At the ML-DFT-r2SCAN level, the (001) surface of SrCoSbO₅ (P2₁/c, #14) shows an E_vac − E_VBM of 5.23 eV. At the ML-DFT-r2SCAN level, the (110) surface of RaGd₂HfO₆ (Cmc2₁, #36) shows an E_vac − E_VBM of 4.68 eV.